Estimates from a network trained on simulations (not simulated directly).

Calculations on SnCdAg2SeO3 (#8) with ML-r2SCAN+rVV10 yield an average LTC at room temperature excluding isotope scattering, from r2SCAN Boltzmann transport calculations of 0.6 W m-1 K-1.